Properties predicted by machine learning for possibly hypothetical materials (not simulated directly):

Compound	Symmetry	Case	Theory	Remark	Result
MnScCl6	C2	-	ML-r2SCAN+U+rVV10	without LO-TO splitting	highest optical phonon frequency at Γ 359 cm^-1
B$_{4}$Ge$_{3}$O$_{12}$	C2/m	(100) slab	ML-r²SCAN	-	surface energy 0.50 J/m²
C$_{10}$H$_{13}$BrN$_{2}$O$_{4}$	P2$_{1}$	-	ML-r2SCAN+rVV10	-	electron effective mass m* 7.9 mₑ
MgSe$_{2}$O$_{5}$	Pbcn	H interstitial (H$_{i}$)	ML-r2SCAN with HSE06 band edges	further charges may be stable	ε(+/0) − E$_{v}$ 2.48 eV
sodium strontium neptunium bromide (Na$_{2}$SrNpBr$_{8}$)	P2/m	-	ML-r2SCAN+rVV10	-	m$_{h}$* 6.6 mₑ
Hf$_{3}$Ag$_{4}$Ga$_{4}$ intermetallic	Immm	(011) slab	ML-r²SCAN	-	surface energy 1.36 J/m²
CuAu(101) on TiB(210) (FeB structure)	-	-	ML-r2SCAN+rVV10	this method failed a lab check	separation work 3.23 J/m²
P-31c Ti6O(0001) on Pmc21 AlGaN2(010) [wurtzite (10-10)]	-	-	ML-r2SCAN+rVV10 with HSE06 band edges	this method failed a lab check	n-type Schottky barrier 1.69 eV